# Estimates from a network trained on simulations for materials that may not exist (not first-principles results)

[ML-r2SCAN] Sr₄In₆O₁₃ (space group Iba2, no. 45): highest thickness-shear piezoelectric coupling K² = 4.1 %
[ML-r2SCAN] ZnCdS2 (space group Cm): highest thickness-shear piezoelectric coupling K² = 2.4 %
[ML-r2SCAN+rVV10 and r2SCAN] Ag3NbTe2S2 (space group Cmm2): highest thickness-shear piezoelectric coupling K² = 1.9 %
[ML-r2SCAN and HSE06] BaSbS₃ (space group Cc, no. 9): highest thickness-shear piezoelectric coupling K² = 6.7 %
[ML-r2SCAN+rVV10 and r2SCAN] Li₃NbTe₂S₂ (space group Cmm2, no. 35): highest thickness-shear piezoelectric coupling K² = 2.2 %
[ML-r2SCAN] CsMg₂(BS₃)Cl₂ (space group R32, no. 155): highest thickness-shear piezoelectric coupling K² = 0.6 %
[ML-r2SCAN] CsZn₂(GaO₃)Cl₂ (space group R32, no. 155): highest thickness-shear piezoelectric coupling K² = 1.3 %
[ML-r2SCAN] CdZnBeSe₃ (space group C222₁, no. 20): highest thickness-shear piezoelectric coupling K² = 0.2 %
[ML-r2SCAN+rVV10 and r2SCAN] ordered Ba₀.₅Sr₀.₅Te₀.₅Se₀.₅ (space group R3m, no. 160): highest thickness-shear piezoelectric coupling K² = 0.1 %
[ML-r2SCAN] Ra2SrZr2Nb4O17 (space group P-62m): highest thickness-shear piezoelectric coupling K² = 0.9 %
[ML-r2SCAN+rVV10 and r2SCAN] BiYSe₃ (space group R3m, no. 160): highest thickness-shear piezoelectric coupling K² = 5.8 %
[ML-r2SCAN] CaAl₂SiO₆ (space group Cc, no. 9): highest thickness-shear piezoelectric coupling K² = 1.1 %